Estimates from a network trained on simulations for known or invented materials (not simulated directly)

We ran ML-r2SCAN shifted to the HSE06 gap on KVF6 (Pn-3) and found that its static refractive index n(0) is 1.64. We ran ML-r2SCAN+rVV10 shifted to the HSE06 gap on O10H16MoAs6 (P-1) and found that its static refractive index n(0) is 1.82. We ran ML-r2SCAN+U+rVV10 shifted to the HSE06 gap on Fr2LiVCl6 (P-3m1) and found that its static refractive index n(0) is 1.75. When SrGaF6 (C2) is calculated with ML-r2SCAN shifted to the HSE06 gap, the static refractive index n(0) is 1.560. When CaCeCuTeS2 (Cmcm) is calculated with ML-r2SCAN shifted to the HSE06 gap, the static refractive index n(0) is 2.43. We ran ML-r2SCAN+U shifted to the HSE06 gap on CoNiCrO4 (Imma) and found that its static refractive index n(0) is 2.30. When MnH3C7O3 (P-1) is calculated with ML-r2SCAN+rVV10 shifted to the HSE06 gap, the static refractive index n(0) is 1.89. When Fr4K2AlBAs4 (C2/c) is calculated with ML-r2SCAN+rVV10 shifted to the HSE06 gap, the static refractive index n(0) is 2.49. When Fr2UI6 (Fm-3m) is calculated with ML-r2SCAN+U shifted to the HSE06 gap, the static refractive index n(0) is 1.91. We ran ML-r2SCAN+rVV10 shifted to the HSE06 gap on Ag2CdSnSe2O2 (C2) and found that its static refractive index n(0) is 2.61. When Fr3GaF6 (Fm-3m) is calculated with ML-r2SCAN shifted to the HSE06 gap, the static refractive index n(0) is 1.537. When NiH2F2 (C2/m) is calculated with ML-r2SCAN+U+rVV10 shifted to the HSE06 gap, the static refractive index n(0) is 1.464. When Ba3TiAs4 (Pnma) is calculated with ML-r2SCAN+rVV10 shifted to the HSE06 gap, the static refractive index n(0) is 3.30. When CuAg7Sb2S8 (P2_1/c) is calculated with ML-r2SCAN shifted to the HSE06 gap, the static refractive index n(0) is 2.86. We ran ML-r2SCAN+rVV10 shifted to the HSE06 gap on RbThO3I (P2_1/m) and found that its static refractive index n(0) is 1.82. When NaAgCaBr4 (Imma) is calculated with ML-r2SCAN shifted to the HSE06 gap + SOC, the static refractive index n(0) is 1.80. We ran ML-r2SCAN shifted to the HSE06 gap on CsRb3Mn4O16 (C2/c) and found that its static refractive index n(0) is 1.93. When C2H6FeO6 (P2_1/c) is calculated with ML-r2SCAN+U+rVV10 shifted to the HSE06 gap, the static refractive index n(0) is 1.597. When Ag2MgF4 (Cmmm) is calculated with ML-r2SCAN shifted to the HSE06 gap, the static refractive index n(0) is 1.588. When YCuSc4S8 (R3m) is calculated with ML-r2SCAN shifted to the HSE06 gap, the static refractive index n(0) is 2.54. When VGa6HO11 (Imm2) is calculated with ML-r2SCAN shifted to the HSE06 gap, the static refractive index n(0) is 1.90. When Cs2Sn2Se5 (C2/c) is calculated with ML-r2SCAN+rVV10 shifted to the HSE06 gap, the static refractive index n(0) is 2.41. When BaMo2(P2O7)2 (C2/c) is calculated with ML-r2SCAN+U shifted to the HSE06 gap, the static refractive index n(0) is 1.75. We ran ML-r2SCAN shifted to the HSE06 gap on Na(Ag2CrO4)(AgCrO4) (P2_1/c) and found that its static refractive index n(0) is 2.37. We ran ML-r2SCAN+rVV10 shifted to the HSE06 gap on Cs3Li3YPb2Cl13 (Imma) and found that its static refractive index n(0) is 1.78. We ran ML-r2SCAN shifted to the HSE06 gap on BaB4O6F2 (Cc) and found that its static refractive index n(0) is 1.517. We ran ML-r2SCAN+rVV10 shifted to the HSE06 gap on K4PbSe3 (P4/ncc) and found that its static refractive index n(0) is 2.15. When Mn3SnO8 (P-43m) is calculated with ML-r2SCAN shifted to the HSE06 gap, the static refractive index n(0) is 2.34. We ran ML-r2SCAN+U shifted to the HSE06 gap on LuTi2Ni3O8 (P-1) and found that its static refractive index n(0) is 2.30. When K2Cu2GeS4 (P2/c) is calculated with ML-r2SCAN shifted to the HSE06 gap, the static refractive index n(0) is 2.26. We ran ML-r2SCAN+U+rVV10 shifted to the HSE06 gap on MnCrF6 (C2) and found that its static refractive index n(0) is 1.67. When TlYSe2 (R-3m) is calculated with ML-r2SCAN+rVV10 shifted to the HSE06 gap, the static refractive index n(0) is 2.69.